Estimates from a network trained on simulations (not first-principles results)

Formula  Functional  Remark  Static dielectric constant
amorphous (SiO₂)₀.₇₄₂(Y₂O₃)₀.₁₉₅(Al₂O₃)₀.₀₆₃  ML-r²SCAN  a learned potential made the glass  8.2
amorphous (Al₂O₃)₀.₃₂₅(HfO₂)₀.₅₅₆(TiO₂)₀.₀₆₆(MgO)₀.₀₅₃  ML-r²SCAN  a learned potential made the glass  14.0
amorphous Ge₂₃Te₅₀Se₂₇  ML-r²SCAN  a learned potential made the glass  18.2
amorphous (HfO₂)₀.₃₇(La₂O₃)₀.₁₅₆(TiO₂)₀.₃₀₁(BaO)₀.₁₇₃  ML-r²SCAN  a learned potential made the glass  19.8
amorphous (Ta₂O₅)₀.₈₇(Nb₂O₅)₀.₁₃  ML-r²SCAN  a learned potential made the glass  20.1
amorphous Ge₃₆Sb₂₅Te₁₇Se₂₂  ML-r²SCAN  a learned potential made the glass  30.3
amorphous (SnO₂)₀.₆₄₁(HfO₂)₀.₂₇₂(Al₂O₃)₀.₀₈₇  ML-r²SCAN  a learned potential made the glass  14.8
amorphous (ZnO)₀.₈₄₈(In₂O₃)₀.₀₈₇(SnO₂)₀.₀₆₅  ML-r²SCAN  a learned potential made the glass  13.5
amorphous (Ta₂O₅)₀.₇₀₉(HfO₂)₀.₁₇₁(TiO₂)₀.₁₂  ML-r²SCAN  a learned potential made the glass  19.3
amorphous (SiO₂)₀.₆₀₁(SrO)₀.₁₉₇(Al₂O₃)₀.₀₉₃(TiO₂)₀.₁₀₉  ML-r²SCAN  a learned potential made the glass  7.16
amorphous In37Zn35Hf28 oxide  ML-r²SCAN  a learned potential made the glass  16.6
amorphous Ba56Nb36Ta8 oxide  ML-r²SCAN  a learned potential made the glass  14.6
amorphous P₁₇Se₈₃  ML-r²SCAN  a learned potential made the glass  9.6
amorphous As₁₄Sb₁₉Se₆₀S₇  ML-r²SCAN  a learned potential made the glass  17.8
amorphous Zr47Ti34S19 oxide  ML-r²SCAN  a learned potential made the glass  19.1
amorphous Si₀.₆₇Y₀.₃₃O₁.₆₂₃N₀.₁₄₁  ML-r²SCAN  a learned potential made the glass  8.7
amorphous (Ga₂O₃)₀.₅₅₇(ZnO)₀.₃₆₁(In₂O₃)₀.₀₈₂  ML-r²SCAN  a learned potential made the glass  12.1
amorphous Ge18As16S66  ML-r²SCAN  a learned potential made the glass  6.57
amorphous (HfO₂)₀.₈₃₇(Sc₂O₃)₀.₀₉₃(Ta₂O₅)₀.₀₇  ML-r²SCAN  a learned potential made the glass  19.6
amorphous Sb42Hf31Se27  ML-r²SCAN  a learned potential made the glass  25.1
amorphous (PbO)₀.₆₇(TiO₂)₀.₁₅(MgO)₀.₁₁(WO₃)₀.₀₇  ML-r²SCAN  a learned potential made the glass  20.9
zinc indium tungsten oxide glass (Zn0.66In0.2W0.14O1.38)  ML-r²SCAN  a learned potential made the glass  15.3
amorphous (ZnO)₀.₄₈(In₂O₃)₀.₁₁₇(HfO₂)₀.₂₁₂(SnO₂)₀.₁₉  ML-r²SCAN  a learned potential made the glass  15.9
amorphous (Al₂O₃)₀.₅₅₈(SiO₂)₀.₃₃₃(Y₂O₃)₀.₁₀₈  ML-r²SCAN  a learned potential made the glass  8.7